Estimates, from a fitted model

Columns: ML-estimated a-axis lattice constant [Å]; ML-estimated Debye temperature [K]; ML-estimated shear modulus [GPa]; ML-estimated hardness [GPa]; ML-estimated highest phonon frequency [cm⁻¹]
KZnAu3C6N6 (No. 149): 7.5 170 9.2 2.2 2195
GdCd2Pt9 (No. 194): 5.44 230 65 3.7 221
Ge2GaSb3 (P-4m2): 4.56 250 29.6 3.3 227
Ta2GaSc3 (No. 194): 5.07 290 48.6 5.3 279
H4AsF (No. 186): 5.56 210 4.95 1.2 2822
Cr2SbP (No. 194): 3.67 400 72 6.6 377
NbGaSb (No. 194): 3.81 340 76 4.7 263
TbIn2Pt5 (I4/mmm): 4.40 230 59 3.7 209
Nd5Ga3 (No. 130): 8.3 210 24.1 2.5 165
HfSn3 (No. 194): 5.21 220 34.2 1.9 163
BaIn0.06Pb2.94 (R-3m): 8.2 130 15.7 1.0 125
KNbGe2O7 (No. 100): 8.4 390 34.6 5.6 1007
NaFe1.7V0.3PO12S2 (R-3c): 8.9 470 37.2 5.7 1344
HoO (No. 225): 4.80 360 89 9 338
RbSn2Cl5 (No. 140): 8.3 160 9.0 0.45 250
MnFe0.2Zn0.8Co4O8 (No. 227): 8.8 500 64 10 680
Cs2Sn(HO)6 (No. 148): 7.9 260 14.1 1.2 2807
NdCo4As12 (No. 204): 8.4 400 82 9 315
Ga4IrGe13 (No. 128): 7.6 320 46.0 5.1 281
Na0.8Li0.2RbO (No. 129): 5.12 260 14.6 1.7 443
V5.95Cr0.85S2.14Te0.06 (No. 189): 8.1 490 91 7.8 445
YCoAl5 (P4/mmm): 4.35 560 76 5.6 369
Pr(S3Os)4 (Im-3): 9.5 310 48.5 6.5 458
PrInCu2Se4 (No. 82): 6.8 220 24.5 2.1 220
YNi4.22Ga0.78 (P6/mmm): 4.92 390 63 6.5 302
CaMn2 (Fd-3m): 7.1 330 32.4 3.6 249
NaCa3IrO6 (No. 167): 9.8 400 46.8 7.2 656
Rb2Zn2Se3O12 (No. 198): 9.6 280 19.0 2.8 957
Ba2InCO6 (No. 164): 6.7 350 41.2 4.9 1424
Nb0.15Ta1.85N0.86 (No. 162): 5.76 380 146 14 618
TbSi4Pd9 (No. 140): 8.2 280 52 6.2 377
Ba0.98Gd0.02Co2B2 (No. 139): 3.71 370 54 9 644